Learned estimates of DFT results for materials that may not exist:

## hexagonal Sm(OH)₃
ML-r²SCAN results
B/G: 2.51

## hexagonal TeCuBi (space group P6₃/mmc)
ML-r²SCAN+rVV10 results
B/G: 3.04